Estimates, from a fitted model

Columns: ML-estimated index n; ML-estimated Debye θ [K]
CdClF 1.8 240
Na$_{0.9}$Ag$_{0.1}$BSi$_3$O$_8$ 1.5 580
HoTa$_3$O$_9$ 2.2 440
Sr2La0.79Mn0.21WO6 2.1 370
Ge2Li2MgO6 1.7 540
Bi$_2$S$_3$F$_8$ 1.8 190
CsMoF7 [P21/m] 1.5 170
(NH4)2PdCl6 1.8 240
TlCoF$_3$ 1.8 310
Mn2SeO4 1.9 360
Sr$_3$Ga$_2$Ge$_3$O$_{12}$ 1.8 490
N$_2$H$_{12}$CuF$_4$O$_2$ 1.5 360
CaPb$_2$F$_6$ [#225] 1.7 270
NaFeAg2F6 1.6 260
RbZn$_4$SbO$_7$ [#186] 1.9 380
Li$_3$PtBr$_6$ 2.0 160
SrBrCl 1.8 210
FeH$_8$N$_2$Br$_4$ [#123] 1.8 220
K$_3$MgTi$_2$BrO$_6$ 1.8 360
MgSeO$_4$ 1.7 480
NaTb$_2$BrO$_6$ 1.8 370
Rb$_2$Mg$_2$(SeO$_4$)$_3$ 1.6 330
SrCsCoF6 1.5 240
B$_2$O$_6$SrZr 1.8 490
Ho$_3$BiO$_6$ 2.1 340
CdH$_{12}$Br$_4$N$_2$O$_2$ [#136] 1.7 230
CaMg(GeS$_3$)$_2$ 2.3 300
Ca$_3$Be$_2$As$_4$H$_{10}$O$_{20}$ 1.6 460
Ni$_{0.021}$Ca$_{0.329}$Sr$_{0.33}$Ba$_{0.32}$F$_2$ 1.4 360
Fe3Cd4FS8 2.6 240
Cd6PbS10 2.7 220
K4TiH18N2F20 1.4 280